{"compound": "amorphous Te63Ge26Se11", "method": "ML-r2SCAN meta-GGA", "remark": "a learned potential made the glass", "static dielectric constant ε_0": 23.6}
{"compound": "Ba2NiAs2", "space_group": "C2/m", "method": "ML-r²SCAN+rVV10", "shear modulus G [GPa]": 25.2}
{"compound": "Pb(111) on a β-YF3-type YF3(001) substrate", "method": "ML-r²SCAN+rVV10", "remark": "this method failed a lab check", "interfacial work of separation [J/m2]": 0.39}
{"compound": "Lu4MgHg3Se2S8", "space_group": "P-1", "method": "ML-TASK", "predicted electronic band gap [eV]": 2.50}
{"compound": "Cs3Ni2IrCl2F8", "space_group": "P-1", "method": "ML-r²SCAN+rVV10", "m_h* [m_0]": 18.7}
{"compound": "amorphous Se88Zn12", "method": "ML-r²SCAN+rVV10", "remark": "a learned potential made the glass", "ρ [g/cc]": 4.35}
{"compound": "Fm-3m HgF2(100) on P-43m Cu3NbSe4(100)", "method": "ML-r²SCAN+rVV10", "remark": "this method failed a lab check", "interfacial work of separation [J/m2]": 1.01}
{"compound": "Pd5In3 on CdSe(000-1)", "method": "ML-r²SCAN with HSE06 band edges", "remark": "this method failed a lab check", "barrier height Φ_Bn [eV]": 0.09}